Calculated results with some random noise added

When one H atom in an interstitial position as a nearest neighbour of N at a site normally held by O in α-quartz SiO2 is calculated with approximate HSE06, the binding energy for E_F pinned at the valence band's top is -0.7 eV. We ran approximate HSE06 on Cl in place of one S atom beside Cl replacing a S atom in 2H-MoS2 and found that its energy lowering upon pairing, Cl_S(0) + Cl_S(+1) → Cl_S–Cl_S(+1) is 0.22 eV.